Neural-network predictions for real and hypothetical materials:

Crystal & Space group & System & Theory & Remark & Result \\
\hline
orthorhombic Rh2IrAl & Pmma & - & ML-r²SCAN & - & modulus of rigidity 120 GPa \\
tetragonal Cu2CdSnS4(001)/tetragonal BaSe3(100), lattice match 2 & - & - & ML-r2SCAN+rVV10 with HSE06 band edges & - & valence-band edge of the film above that of the substrate 0.71 eV \\
rhombohedral Al3In2Ni4Ir2C2 & R-3m & (0001) surface plane & ML-r²SCAN & - & specific surface energy 0.92 J m-2 \\
monoclinic NaNd2NbO6 & P21/c & - & ML-r2SCAN+rVV10 & - & modulus of rigidity 62 GPa \\
orthorhombic Ca2Cu2SnSbSe6 & Cmc21 & - & ML-r²SCAN & - & modulus of rigidity 21.0 GPa \\
MnSb2Te4 homobilayer & - & - & ML-r2SCAN+rVV10 & this method failed a lab check & work of separation W_sep 0.314 J m-2 \\
monoclinic Sb5Se5S2 & C2/m & (10-1) surface plane & ML-r²SCAN & - & specific surface energy 0.10 J m-2 \\
orthorhombic La5Fe5CuGe & Cmme & (110) surface plane & ML-RPBE & - & Ead of O using RPBE -2.45 eV \\
crystalline Nb3WC4/a-ZrO2 gate stack & - & - & ML-r²SCAN & a learned potential made the glass; this method failed a lab check & effective metal work function 4.05 eV \\
orthorhombic Ta3In & Cmcm & (001) surface plane & ML-r²SCAN & - & specific surface energy 1.96 J m-2 \\
amorphous (TiO2)0.71(TeO2)0.15(MgO)0.14 & - & - & an ML model of a learned potential & - & mass density 4.32 g/cc \\
Sr2LaGe3O9 & C2/m & (100) surface & ML-r2SCAN+rVV10 & - & vacuum work function 3.91 eV \\
orthorhombic H12B3P2N & Amm2 & point defect V_B & ML-DD-RSH-CAM & further charges may be stable & ε(+/0) − Ev 3.64 eV \\
orthorhombic Al2AsP & Pmc21 & - & ML-r2SCAN+rVV10 & - & heat of formation -0.66 eV atom⁻¹ \\
tetragonal Mn3N2 & I4/mmm & - & ML-GGA-PBEsol & - & bulk resistivity at room temperature 54 uOhm cm \\
amorphous Fe66Ta18Si7B9 (at.%) & - & - & ML-r²SCAN & a learned potential made the glass & mass density 9.74 g/cc \\
cubic W & Pm-3n & copper dissolved at low concentration & ML-r²SCAN & - & E_sol relative to the pure solute element 1.23 eV \\
tetragonal HfBi & I-4m2 & - & ML-r²SCAN & - & bulk resistivity at room temperature 35.3 uOhm cm \\
amorphous (SiO2)0.339(GeO2)0.295(ZrO2)0.273(Nb2O5)0.093 & - & - & ML-r2SCAN+rVV10 & a learned potential made the glass & mass density 3.74 g/cc \\
trigonal Al5W4Rh & P-3m1 & - & ML-r²SCAN & - & heat of formation -0.22 eV atom⁻¹ \\
Ga0.6875In0.3125As/In0.125Ga0.875As0.125Sb0.875 heterojunction, pseudomorphic on InP(001) & - & - & ML-HSE06 + spin-orbit coupling & this method failed a lab check & conduction-band edge of the second layer above that of the first layer 0.65 eV \\
Os/AlGaN2(10-10) Schottky contact & - & - & ML-r²SCAN & - & interfacial energy σ 3.47 J m-2 \\
AlAs0.875Sb0.125/In0.25Ga0.75As0.0625P0.9375 on Ge(110) & - & - & ML-HSE06 + spin-orbit coupling & this method failed a lab check & conduction-band edge of the second layer above that of the first layer 0.19 eV \\
amorphous (HfO2)0.611(La2O3)0.236(Al2O3)0.153 & - & - & ML-r²SCAN & a learned potential made the glass & εs 19.2 \\